Surrogate-model predictions for materials that may not exist

ML-r²SCAN run on MgB3Se6 [P6322] finished: modulus of elasticity in shear = 12.2 GPa
ML-r²SCAN run on Sn3Ni12Sr intermetallic [Im-3m] finished: modulus of elasticity in shear = 72 GPa
ML-r2SCAN+rVV10 run on In2As3Ir3S5 [P2_1] finished: modulus of elasticity in shear = 71 GPa
ML-r²SCAN run on La3Ag4Al4 [P63/m] finished: modulus of elasticity in shear = 25.1 GPa